Machine-learning estimates:

compound; space group; case; functional; remark; result
ZrNb7N8; P3m1; -; ML-r2SCAN; -; formation energy -1.36 eV per atom
CeFe₆BO₁₀; P2/m; missing oxygen atom (v(O)); ML-DD-RSH-CAM; further charges may be stable; transition level above valence band (0/-1) 2.35 eV